Predictions of a model fitted to DFT for known or invented materials (not first-principles results)

film of tungsten(110) on SrO-terminated strontium titanate (001) / ML-r2SCAN+rVV10 (remark: this method failed a lab check) / contact angle 135 degrees
Cu(111) on Sr-ended SrSnO3(010) (orthorhombic perovskite structure) / ML-r2SCAN+rVV10 (remark: this method failed a lab check) / contact angle 122 degrees
film of titanium(0001) on sodium tantalate (010) / ML-r2SCAN+rVV10 (remark: this method failed a lab check) / contact angle 107 degrees
film of indium(101) on V-terminated trivanadium silicide (111) / ML-r2SCAN+rVV10 (remark: this method failed a lab check) / contact angle 0 degrees
film of zirconium(0001) on lanthanum indate (010) / ML-r2SCAN+rVV10 (remark: this method failed a lab check) / contact angle 16 degrees
film of gallium(010) on yttrium fluoride (010) / ML-r2SCAN+rVV10 (remark: this method failed a lab check) / contact angle 143 degrees
film of aluminum(001) on Sr-terminated strontium hafnate (010) / ML-r2SCAN+rVV10 (remark: this method failed a lab check) / contact angle 98 degrees
film of antimony(0001) on lithium tantalate (10−10) / ML-r2SCAN+rVV10 (remark: this method failed a lab check) / contact angle 89 degrees
Au(111) on NbSi2(0001) (C40 structure) / ML-r2SCAN+rVV10 (remark: this method failed a lab check) / contact angle 0 degrees
film of titanium aluminide (101) on yttrium hexaboride (111) / ML-r2SCAN+rVV10 (remark: this method failed a lab check) / contact angle 72 degrees
film of tantalum(110) on nickel disilicide (111) / ML-r2SCAN+rVV10 (remark: this method failed a lab check) / contact angle 67 degrees
RuAl(110) on NiSi(011) (MnP structure) / ML-r2SCAN+rVV10 (remark: this method failed a lab check) / contact angle 72 degrees
film of bismuth(0001) on baddeleyite-structured zirconia(−111) / ML-r2SCAN+rVV10 (remark: this method failed a lab check) / contact angle 78 degrees
film of nickel(111) on pentamolybdenum trisilicide (101) / ML-r2SCAN+rVV10 (remark: this method failed a lab check) / contact angle 41 degrees
film of magnesium(0001) on nickel germanide (111) / ML-r2SCAN+rVV10 (remark: this method failed a lab check) / contact angle 0 degrees
Al3Sc(111) on MgWO4(−111) (wolframite structure) / ML-r2SCAN+rVV10 (remark: this method failed a lab check) / contact angle 106 degrees